Output of a DFT surrogate for known or invented materials

crystal  space group  method  wavenumber ν̃ of the most intense IR line [cm^-1]
tetragonal YSeF  P4/nmm  ML-r²SCAN  225
LiBe4V3N8  P-4  ML-r²SCAN  703
BaNi2F6  P-31m  ML-r2SCAN+U and HSE06  363
Y2NiO4  C2/m  ML-r²SCAN  293
orthorhombic TiZnO4  Pmn2_1  ML-r2SCAN+U and HSE06  323
orthorhombic ordered Sn0.5Ge0.5S  Pmc2_1  ML-r²SCAN  183
NaGaO2  P21/c  ML-r²SCAN  594
KRb3Ni8Se12  Cmcm  ML-r2SCAN+rVV10 and HSE06  248
monoclinic BiInSe3  P2_1/m  ML-r2SCAN+rVV10 and r2SCAN  100
monoclinic NaMn4O8  C2/m  ML-r2SCAN+U and HSE06  475
monoclinic Be3Cd3Se2S4  Pc  ML-r2SCAN and HSE06  501
rhombohedral KLiAl2Cl8  R-3  ML-r2SCAN+rVV10 and r2SCAN  503
monoclinic La3MoW2N9  P2/m  ML-r²SCAN  510
orthorhombic Ba2HfSe3S  Immm  ML-r2SCAN+rVV10 and r2SCAN  263
cubic LiTlAgSn3Cl9  I-43m  ML-r2SCAN+rVV10 and r2SCAN  161
hexagonal tungsten bronze-type AlF3  -  ML-r²SCAN  626
orthorhombic BeHg2Te3  Immm  ML-r2SCAN+rVV10 and r2SCAN  415
orthorhombic RbMn2S3  Cmcm  ML-r2SCAN+rVV10 and HSE06  304
triclinic K6Tl2V2ZnO10  P1  ML-r²SCAN  765
triclinic YCu3PF7  P1  ML-r²SCAN  575
orthorhombic Ga2CaO4  Ama2  ML-r²SCAN  593
Ag2CuZr2F14  C2/m  ML-r2SCAN and HSE06  463
BaTi2O5  Pmmn  ML-r²SCAN  398
LaWN3  R3c  ML-r²SCAN  332